Machine-learning estimates for materials that may not exist:

formula	space group	functional	remark	highest Γ-point phonon frequency [cm^-1]
RbW6(CN2)2F21	Fmm2	ML-r2SCANh	without LO-TO splitting	1899
MgSn3Te4	P4/mmm, No. 123	ML-r2SCAN+rVV10	without LO-TO splitting	176
MgSb2Se4	Cmc2_1, No. 36	ML-r2SCAN+rVV10	without LO-TO splitting	274
LaCrMo2O9	P1, No. 1	ML-r2SCAN+U+rVV10	without LO-TO splitting	941
Li4V3NbO12	P-6, No. 174	ML-r²SCAN	without LO-TO splitting	995
KNdS2	P6_3/mmc, No. 194	ML-r2SCAN+rVV10	without LO-TO splitting	278
Y2TiO5	Pnma, No. 62	ML-HSE	without LO-TO splitting	859
Bi3InS6	Cmc2_1, No. 36	ML-r2SCAN+rVV10	without LO-TO splitting	332
Hf4MgMo8N11	I4/m, No. 87	ML-r²SCAN	without LO-TO splitting	629
C9H15NO7	P2_1, No. 4	ML-r2SCAN+rVV10	without LO-TO splitting	3424
Zn4BeS5	I-4m2, No. 119	ML-r²SCAN	without LO-TO splitting	541
KMnCuO4	R-3, No. 148	ML-r2SCAN+U	without LO-TO splitting	824
Bi7O12	R-3	ML-r²SCAN	without LO-TO splitting	591
Sr2Bi2Th2OF2	I4/mmm, No. 139	ML-r²SCAN	without LO-TO splitting	344
CrGeAsO6	P4_2nm, No. 102	ML-r2SCAN+U	without LO-TO splitting	836
ScRhWSe3O3	Pmn2_1, No. 31	ML-r2SCAN+U	without LO-TO splitting	735